Values estimated by a neural network for materials that may not exist (not simulated directly):

[ML-r2SCAN with HSE06 band edges] MgZn3O4 (Cm), Li-on-Zn substitution (Li_Zn) (remark: further charges may be stable): transition level above valence band (0/-1) = 0.72 eV
[ML-r2SCAN with HSE06 band edges] Te2O5 (P21), O-site vacancy (V_O) (remark: further charges may be stable): transition level above valence band (0/-1) = 2.44 eV
[ML-HSE06] Zn2SnO4 (Imma), Se-on-O substitution (Se_O) (remark: further charges may be stable): transition level above valence band (0/-1) = 3.32 eV
[ML-r2SCAN with HSE06 band edges] β-NaBH4 (P42/nmc), Sr-on-Na substitution (Sr_Na) (remark: further charges may be stable): transition level above valence band (0/-1) = 7.28 eV
[ML-HSE06] Li2SiO2(OH)2·4H2O (P-1), Te on Si's site (remark: further charges may be stable): transition level above valence band (0/-1) = 5.02 eV
[ML-HSE06] Na2Sn(NH2)6 (R-3), H-site vacancy (V_H) (remark: further charges may be stable): transition level above valence band (0/-1) = 2.77 eV
[ML-HSE06] AgScS2 (I-42d), S-site vacancy (V_S) (remark: further charges may be stable): transition level above valence band (0/-1) = 2.57 eV
[ML-r2SCAN with HSE06 band edges] BiSc(InO3)2 (R-3), N on O's site (remark: further charges may be stable): transition level above valence band (0/-1) = 0.92 eV